Ag2Be9S10 (P-4m2) by ML-r²SCAN+rVV10 => direction-averaged phonon thermal conductivity of the isotopically pure crystal at room temperature from the Boltzmann transport equation with r2SCAN 8 W/(m·K)
Sr₄N₂ClF (R-3m), 300 K by ML-r2SCAN => phonon thermal conductivity of the isotopically pure crystal 3.0 W/(m·K)
VP₂I₃O₁₅ (P2), 300 K by ML-r²SCAN+U => phonon thermal conductivity of the isotopically pure crystal 2.1 W/(m·K)
Cd₂SrP₂ (P-3m1), 300 K by ML-r²SCAN+rVV10 => phonon thermal conductivity of the isotopically pure crystal 5 W/(m·K)
ZnCaO₂ (Pna2₁), 300 K by ML-r2SCAN => phonon thermal conductivity of the isotopically pure crystal 7 W/(m·K)
FeInTe₃ (Cc), 300 K by ML-r²SCAN+rVV10 => phonon thermal conductivity of the isotopically pure crystal 1.9 W/(m·K)
Mg₂Ge₂CaTe₅ (P4₁), temperature: 300 by ML-r²SCAN+rVV10 => direction-averaged phonon thermal conductivity of the isotopically pure crystal at room temperature from the Boltzmann transport equation with r2SCAN 1.1 W/(m·K)
cubic antiperovskite Mg₃SbN, 300 K by ML-r2SCAN => phonon thermal conductivity of the isotopically pure crystal 9 W/(m·K)
ZnRh2SiO6 (R3), at 300 K by ML-r2SCAN => phonon thermal conductivity of the isotopically pure crystal 15 W/(m·K)
Ga₃LaO₆ (C2), 300 K by ML-r2SCAN => phonon thermal conductivity of the isotopically pure crystal 3 W/(m·K)
TlS₂IO₈ (C2/m), 300 K by ML-r2SCAN => phonon thermal conductivity of the isotopically pure crystal 0.8 W/(m·K)
Ba2RuH6 (Fm-3m), at 300 K by ML-r2SCAN => phonon thermal conductivity of the isotopically pure crystal 10 W/(m·K)
IrBa₂H₅ (P4/nmm) by ML-r²SCAN+rVV10 => direction-averaged phonon thermal conductivity of the isotopically pure crystal at room temperature from the Boltzmann transport equation with r2SCAN 4 W/(m·K)
GdRbP₄O₁₂ (P2₁/c), 300 K by ML-r2SCAN => phonon thermal conductivity of the isotopically pure crystal 1.3 W/(m·K)
IrHF₄ (I4/mcm), 300 K by ML-r2SCAN => phonon thermal conductivity of the isotopically pure crystal 5 W/(m·K)
Ba₃VNb₃O₉ (R-3), 300 K by ML-r²SCAN+U => phonon thermal conductivity of the isotopically pure crystal 6 W/(m·K)